None of the values below was calculated or measured; each is a machine-learned estimate of what the named method would yield. Some random noise has been added.

According to ML-predicted hybrid DFT (HSE06), the binding energy (neutral defects, isolated defects minus complex) for a nearest-neighbor C_{Ge}–Mn_{i} pair in Ge equals 1.69 eV.
For the Be_Si–Re_Si complex in silicon-I, the binding energy (energy cost of separating the pair) for neutral defects at the ML-predicted hybrid DFT (HSE06) level of theory is 0.6 eV.
Checked the ML-predicted hybrid DFT (HSE06) complex binding energy (energy released on pairing) for neutral pair from neutral constituents for a substitutional scandium dopant complexed with a substitutional boron dopant in Si and got 1.0 eV.
Method: ML-predicted hybrid DFT (HSE06); property: binding energy E_b (neutral pair from neutral constituents, energy cost of separating the pair); structure: the chlorine-chromium pair (Cl_O–Cr_i) in θ-alumina (C2/m); value: -0.6 eV.
In ML-predicted hybrid DFT (HSE06), the complex binding energy (neutral defects, positive means attraction) associated with barium at the strontium position next to nitrogen at the oxygen position in tetragonal strontium titanium trioxide is 0.4 eV.
Question: For Si containing an extra vanadium atom between lattice sites attached to a vacancy with four P on neighbouring lattice sites, what is the interstitial binding energy (relative to the existing neutral cluster and a distant neutral interstitial, positive if bound) in ML-predicted hybrid DFT (HSE06)? Answer: 2.4 eV.
With the ML-predicted DFT (r2SCAN) functional, the segregation energy (best interface site versus semiconductor bulk, negative values favour pile-up) for the C-on-Si substitution at the interface that Si (110) forms with Zr3Cu4Si2 (remark: an idealized interface) works out to about -1.2 eV.
In the case of the Ni_i-Ni_i complex in monoclinic ZrO2 (P2_1/c), the pairing energy for neutral defects (positive means attraction) from ML-predicted hybrid DFT (HSE06) is -0.27 eV.
ML-predicted hybrid DFT (HSE06) puts the defect binding energy (pair and separate parts all uncharged, positive means bound) for the 1NN complex of an adsorbed vanadium atom with a vacancy left by a missing Mo atom in monolayer MoSe2 at 5.9 eV.
For the Ni–P complex (NiW–PW) in 2H-tungsten diselenide (P63/mmc), the binding energy (positive if they attract) (between neutral defects) expected from ML-predicted hybrid DFT (HSE06) is about 1.1 eV.
The ML-predicted hybrid DFT (HSE06) result for the overall binding energy of the Se3MgV complex in diamond cubic silicon (Fd$\bar{3}$m, #227) (remark: all defects neutral) is 10.3 eV.
Next is an extra Pt atom between lattice sites at the interface between Cd and Si (110) (remark: an idealized interface), where ML-predicted DFT (r2SCAN) puts the interfacial dopant segregation energy at about -1.7 eV.
Q: What is the ML-predicted DFT (r2SCAN) work of separation (relaxed separated slabs minus the joined interface, per unit area, with the impurity on its preferred side) for Pb (001) deposited over 2.7 atoms/nm² of S on C40-structured TaSi2 (10-11) (remark: not checked against measurements)? A: 0.6 J m⁻².
With the ML-predicted DFT (r2SCAN) functional, the bulk-to-interface transfer energy (dopant energy at the best interface site minus that in the semiconductor) for a single Na interstitial at the Au (fcc)/SiGe (001) interface (remark: an idealized interface) works out to about -2.31 eV.
Within the ML-predicted DFT (r2SCAN) approximation, the segregation energy (energy change on moving the dopant from inside the semiconductor to its most stable interface site) for an interstitial Mo atom at the buried interface of a-Lu0.8Nb0.2O1.7-covered Ge (001) (remark: an idealized interface; a learned potential made the glass) takes the value -2.37 eV.
Question: For vanadium at an interstitial site at the Si (111) face beneath a layer of W (bcc) (remark: an idealized interface), what is the energy of segregation (dopant at the optimal interface site minus dopant in the semiconductor) in ML-predicted DFT (r2SCAN)? Answer: -2.3 eV.
As for the TiPdGe/Si (001) heterointerface hosting an extra Nb atom between lattice sites (remark: an idealized interface), the segregation energy (energy change on moving the dopant from inside the semiconductor to its most stable interface site) with ML-predicted DFT (r2SCAN) comes out at -1.7 eV.
As for the (Cl<sub>i</sub>–Cd<sub>In</sub>) defect complex in cubic indium(III) oxide, the binding energy (positive if they attract) (between neutral defects) with ML-predicted hybrid DFT (HSE06) comes out at 1.7 eV.
